Predictions of a model fitted to DFT:

[ML-HSE06] Sc₂S₂Se (R-3m, #166): predicted energy band gap = 2.0 eV
[ML-HSE06] Ca₃In₂Cu₄Se₁₀F₅ (Cm, #8): predicted energy band gap = 0.0 eV
[ML-HSE06] Pd2BiCu (P-6m2): predicted energy band gap = 0.0 eV
[ML-HSE06] In5Sn8Bi2Te12Au7 (I4/mmm): predicted energy band gap = 0.0 eV
[ML-HSE06] LaTa₂SiGeBO₁₂ (P2, #3): predicted energy band gap = 5.3 eV
[ML-HSE06] LiMg₆GaO₈ (Fm-3m, #225): predicted energy band gap = 6.3 eV
[ML-HSE06] AgInHgGeSe₄ (I-4, #82): predicted energy band gap = 0.5 eV
[ML-HSE06] SbAsSe₃ (P3m1, #156): predicted energy band gap = 0.7 eV